Predictions of a model fitted to DFT for materials that may not exist (not first-principles results)

Compound & Space group & Case & Method & Valence band maximum below the vacuum level [eV] \\
\hline
K2MnSnCl6 & P-1 & (10-1) surface & ML-r2SCAN+U+rVV10 & 5.63 \\